Formula, Space group, System, Functional, Remark, Result
film of Pb(001) on wolframite-structured ZnWO4(010), -, -, ML-r²SCAN+rVV10, this method failed a lab check, work of separation 0.4 J/m²
NaZr4S8, No. 166, -, ML-optB86b-vdW, -, predicted band gap 0.0 eV
Ni5ZnSe, No. 123, "neutral Se vacancy, μ_Se at the Se-rich limit", ML-r2SCAN meta-GGA, -, defect formation energy 2.9 eV
Sb3Zr in contact with ZrO2, -, -, ML-r2SCAN meta-GGA, a learned potential made the glass; this method failed a lab check, effective work function 4.2 eV
Cu8La2Si, No. 12, -, ML-r2SCAN meta-GGA, -, shear modulus 28 GPa
Mg3GaCoNi3, No. 123, (103) surface plane, ML-r2SCAN meta-GGA, -, work function 4.1 eV
orthorhombic Ru5Si3(010)/orthorhombic ThS2(011) interface, -, -, ML-r²SCAN+rVV10 with HSE06 band edges, this method failed a lab check, electron barrier 0.1 eV
Tl2LaP2S7, No. 12, -, ML-HSE06 hybrid DFT, -, electronic permittivity 5.3